formula & space group & case & method & remark & result \\
\hline
PtInGe & P4/nmm, no. 129 & - & ML-r2SCAN & - & bulk modulus B 116 GPa \\
VN & P-62m, no. 189 & - & ML-r2SCAN & - & mean linear CTE at 300 K 5.1 10⁻⁶/K \\
NaVHSe2O7 & P21/m, no. 11 & - & ML-r2SCAN+U & - & electron effective mass m* 6.6 m_e \\
Na3CeAc2S6 & C2/m, no. 12 & (21-1) surface plane & ML-r2SCAN+rVV10 & - & specific surface energy 0.62 J/m^2 \\
Sr3Al2O6 & R-3c, no. 167 & - & ML-r2SCAN+rVV10 & - & ΔH_f -3.25 eV atom⁻¹ \\
NaLiCN2 & P4/nmm & - & ML-r2SCAN+rVV10 & - & ΔH_f -0.68 eV atom⁻¹ \\
Cu3P2O8 & P-1 & - & ML-r2SCAN & without LO-TO splitting & highest optical phonon frequency at Γ 1115 cm-1 \\
solid solution of cobalt in molybdenum at a temperature of 500 K & - & - & ML-r2SCAN & - & GB segregation free energy -1.07 eV \\
MgBeS2 & P-4m2, no. 115 & S_{i} & ML-r2SCAN with HSE06 band edges & further charges may be stable & (1+/0) thermodynamic transition level above the valence band edge 0.67 eV \\
Zn2TeSe & R3m & - & ML-r2SCAN+rVV10 & - & estimated E_gap 1.06 eV \\
amorphous Al–Ni–N (31 at.% Al, 14 at.% Ni and 55 at.% N) & - & - & ML-r2SCAN & a learned potential made the glass; the modulus is about 15% above a fully relaxed glass's & tensile modulus 182 GPa \\
MgInAsSe & R3m & (11-20) surface & ML-RPBE & - & adsorption energy of CO calculated with the RPBE functional -0.31 eV \\
amorphous Si0.67La0.27Ti0.06Ox & - & - & ML-r2SCAN & a learned potential made the glass & energy of formation per atom -3.16 eV atom⁻¹ \\
Mo(110) on Mo5Si3(101) (W5Si3 structure) & - & - & ML-r2SCAN+rVV10 & this method failed a lab check & reversible work per unit area to separate the interface into two free surfaces 4.87 J/m^2 \\
amorphous In0.63Zn0.21Zr0.16Ox & - & - & ML-r2SCAN+rVV10 & a learned potential made the glass & tensile modulus 109 GPa \\
monolayer MoSi2N4/TaC(100) & - & - & ML-r2SCAN+rVV10 with HSE06 band edges & this method failed a lab check & Schottky barrier height for electrons 0.01 eV \\